# Surrogate-model predictions (not first-principles results)

amorphous Zr0.9La0.1O1.95 on 4H-SiC | ML-r²SCAN with hybrid band edges (remark: a learned potential made the glass; this method failed a lab check) | electron barrier 0.30 eV
amorphous Zn0.9La0.1O1.05 on GaN | ML-r²SCAN with hybrid band edges (remark: a learned potential made the glass; this method failed a lab check) | electron barrier -0.48 eV
a-Hf₀.₈Zn₀.₂O₁.₃₁N₀.₃₃ in contact with 1L-MoS₂ | ML-r²SCAN with hybrid band edges (remark: a learned potential made the glass; this method failed a lab check) | electron barrier 2.09 eV
a-Hf₀.₉Nd₀.₁O₁.₉₅ in contact with 1L-WSe₂ | ML-r²SCAN with hybrid band edges (remark: a learned potential made the glass; this method failed a lab check; 4f levels left out) | electron barrier 1.74 eV